Estimated by a model fitted to DFT

| compound | method | remark | ideal work of separation [J m-2] |
|---|---|---|---|
| Fm-3m Ag(100) on a Fd-3m LaRu2(111) substrate | ML-estimated r2SCAN+rVV10 | - | 1.9 |
| P-3m1 NiTe2(0001) on R-3m CdCl2(0001) | ML-estimated r2SCAN+rVV10 | this method failed a lab check: work of separation | 0.3 |